Values estimated by a neural network for materials that may not exist.

| compound | symmetry | case | theory | remark | result |
|---|---|---|---|---|---|
| Pt2Ga3 on β-Ga2O3(010) | - | - | ML-r2SCAN | - | interfacial energy γ 1.28 J/m^2 |
| triclinic CsCuInP<sub>6</sub>O<sub>18</sub> | #2 | - | ML-r²SCAN+U | - | ε<sub>∞</sub> 2.51 |
| cubic wolfram | #229 | isolated Sb solute atom | ML-r2SCAN | - | solution enthalpy referenced to the pure solute element 2.21 eV |
| cubic HgPtBe<sub>2</sub> (110) surface | #225 | - | ML-RPBE | - | O adsorption energy (RPBE) -1.03 eV |
| amorphous SiO<sub>2</sub>–HfO<sub>2</sub> dielectric stack whose gallium oxide interlayer contains 3.6×10¹⁴ cations per square centimetre | - | - | ML-r2SCAN | a learned potential made the glass; this method failed a lab check; the HfO2 is largely crystalline | V<sub>t</sub> shift 0.134 V |
| triclinic Hf<sub>5</sub>O<sub>9</sub> | #1 | - | ML-r²SCAN+U | without LO-TO splitting | highest phonon wavenumber at q = 0 (without LO–TO splitting) 729 1/cm |
| tetragonal BaGdO (102) surface | #123 | - | ML-r2SCAN | - | WF 2.49 eV |
| monoclinic MgSI | #12 | - | ML-r²SCAN+rVV10 | - | modulus of elasticity in shear 11.5 GPa |